Neural-network predictions for known or invented materials (not simulated directly).

ML-r²SCAN run on LaWN3 (lanthanum tungsten nitride) (#161) finished: elastic constant (C33) = 248 GPa
ML-r²SCAN run on Ca2PtRu8 (Pma2) finished: elastic constant (C12) = 130 GPa
ML-r²SCAN run on In2SnSe (#59) finished: mean sound speed = 2.0 km/s
ML-r²SCAN run on KCu4CaV3O13 (P21/m) finished: distance to the next conduction band of its spin = 0.0 eV
ML-r²SCAN run on BaNi4Pd (#65) finished: permittivity at 633 nm (ε2) = 21
ML-r²SCAN run on U2N2Bi (#139), (001)-oriented surface finished: tensile surface stress averaged over directions = 0.7 N/m
ML-r²SCAN run on Ni5As6 (#1) finished: spin polarisation at Fermi level = 7 %
ML-r²SCAN+U shifted to the HSE06 gap run on Lu2MnVO6 (#14) finished: estimated onset above band gap = 0.12 eV